Rough figures, taken from calculations and perturbed at random

crystal & symmetry & system & functional & remark & result \\
\hline
zinc-blende GaAs & F-43m & N on As's site next to interstitial H & approximate HSE06 & the host may rearrange around N_As–H_i(-1) & 0/-1 thermodynamic level (from VBM) 1.09 eV \\
monoclinic ZrO2 & P21/c & nearest-neighbour pair of the Nb_Zr substitutional defect and a single H interstitial & approximate HSE06 & - & transition level above valence band (+2/+1) 3.37 eV \\
α-quartz SiO2 & - & nearest-neighbour pair of a single Zr atom replacing Si and the Si vacancy & approximate HSE06 & Zr_Si–v_Si(-2) can rearrange into a lower defect; Zr_Si–v_Si(-2) may not be converged; Zr_Si–v_Si can rearrange into a lower defect & transition level above valence band (-1/-2) 5.74 eV \\
wurtzite GaN & P63mc & F_N-In_Ga pair & approximate HSE06 & - & +2/0 thermodynamic level (from VBM) 2.66 eV \\
HfO2 & Pca21 & Sr substituting for Hf next to Ta at a Hf site & approximate HSE06 & some electrons of Sr_Hf–Ta_Hf(-4) may be the host's own & location of ε(-2/-4) above the valence band edge 4.77 eV \\
α-Al2O3 & R-3c & nearest-neighbour pair of Zn on the Al sublattice and a single Ca atom replacing Al & approximate HSE06 & - & transition level above valence band (-1/-2) 1.6 eV \\
w-AlN & - & B on the Al site paired with an Al vacancy & approximate HSE06 & B_Al–v_Al can rearrange into a lower defect & (-1/-2) level measured from the valence band maximum 2.63 eV \\
hexagonal La2O3 & - & Y occupying one La site and Ge substituting for La on neighbouring sites & approximate HSE06 & Ge_La–Y_La(-1) has rearranged away from the named sites; the host may rearrange around Ge_La–Y_La(-1) & transition level above valence band (+1/-1) 3.65 eV \\
h-BN & - & nearest-neighbor pair of a vacant B site and substitutional Si on the B sublattice & approximate HSE06 & - & -1/-2 ionization level above the VBM 3.64 eV \\
hafnon (HfSiO4) & - & boron at a silicon site & approximate HSE06 & - & 0/-1 charge-state transition energy above the VBM 1.07 eV \\
silicon & - & S on Si's site next to Te on Si's site & approximate HSE06 & - & +2/+1 charge-state transition energy above the VBM 0.34 eV \\
rutile GeO2 & P42/mnm & 1NN complex of substitutional As on the Ge site with Ga substituting for Ge & approximate HSE06 & at or just beyond a band edge in HSE06 & location of ε(0/-2) above the valence band edge 4.05 eV \\